Estimates for ideal, clean interfaces

P4/mmm TiAl(001) on Pm-3m BaNbO3(100) was studied in estimated r2SCAN+rVV10, where its W_sep equals 4.18 J m-2. Within estimated r2SCAN+rVV10, GeTe (100) [Fm-3m] on top of BaAgSb (0001) [P63/mmc] is found to have a W_sep of 0.5 J m-2. Within estimated r2SCAN+rVV10, V3Ge (110) [Pm-3n] on top of HfN (100) [Fm-3m] is found to have a W_sep of 4.41 J m-2. Ge (111) [Fd-3m] on top of InN (10-10) [P63mc] was studied in estimated r2SCAN+rVV10, where its W_sep equals 2.09 J m-2. Within estimated r2SCAN+rVV10, Cmmm Ta5B6(111) on P4/nmm LaOCl(001) (remark: this method failed a lab check: work of separation) is found to have a W_sep of 0.72 J m-2. CuAu3 (110) [Pm-3m] on top of Sr2TiO4 (110) [I4/mmm] was studied in estimated r2SCAN+rVV10 (remark: this method failed a lab check: work of separation), where its W_sep equals 0.89 J m-2. Within estimated r2SCAN+rVV10, MoSi2 (001) [I4/mmm] on top of LiO (10-10) [P63/mmc] (remark: this method failed a lab check: work of separation) is found to have a W_sep of 0.69 J m-2. P42/mnm MoO2(101) on I4/mcm KInTe2(211) was studied in estimated r2SCAN+rVV10 (remark: this method failed a lab check: work of separation), where its W_sep equals 0.86 J m-2. Within estimated r2SCAN+rVV10, Re(0001) on C(111) (diamond structure) (remark: this method failed its lab check) is found to have a W_sep of 2.68 J m-2. TiO2 (001) (anatase structure) covered by Pb (001) was studied in estimated r2SCAN+rVV10 (remark: this method failed a lab check: a work of adhesion's change between two substrates), where its W_sep equals 0.51 J m-2. Pd2Ge (11-21) [P-62m] on top of K2O (110) [Fm-3m] was studied in estimated r2SCAN+rVV10 (remark: this method failed a lab check: work of separation), where its W_sep equals 1.35 J m-2. BeS (110) [F-43m] on top of SrCO3 (101) [Pnma] was studied in estimated r2SCAN+rVV10, where its W_sep equals 0.61 J m-2.